Read every value below as a machine-learned estimate of what the stated method would give, not as a calculation or measurement. Some random noise has been added.

Based on ML-predicted HSE, the binding energy Eb (energy released on pairing) for neutral defects for Cl on N's site next to Si on N's site in h-BN (P63/mmc) is estimated at 4.87 eV.
For the association energy (positive means attraction) for neutral defects of a N-on-O substitution paired with an interstitial S atom in cubic Sc2O3, ML-predicted HSE yields 1.9 eV.
Property: pair binding energy (neutral pair from neutral constituents, positive means attraction); system: the Bi-Mo pair (Bi_Cd–Moᵢ) in cadmium telluride; ML-predicted HSE value: 1.5 eV.
For a silicon dopant on an oxygen site complexed with a lithium dopant on a titanium site (Si_O–Li_Ti) in rutile (TiO2), ML-predicted HSE gives the E_bind (neutral pair from neutral constituents, > 0 is attractive) as about 3.9 eV.
